Estimates, from a fitted model

Columns: ML-estimated elastic constant C11 [GPa]; ML-estimated bulk modulus [GPa]
MoCeV: 124 89
FeGa(NO3)2 (R-3): 109 51
Cd5Ag3: 105 73
Cu2MnB: 198 143
MoS1.7O0.3: 230 62
Tl0.86Cu0.14Se (Fm-3m): 43.1 28.0
NaCdF3: 116 57
Cd2Sn: 67 45.9
Y0.8Eu0.2Ni2B2C: 276 178
Sn3Mg0.9Fe0.1Nb2O9: 135 66
Sr3H3PbI5: 38.2 19.2
Ru0.45Au0.55: 304 214
Fe0.77Ni0.23 (Fm-3m): 158 132
Y2Dy6SO11: 226 141
Mn2.43Fe0.47Ca0.12Al1.9008B0.0792Sn3O12 (Ia-3d): 275 170
As0.85P0.15: 123 34.7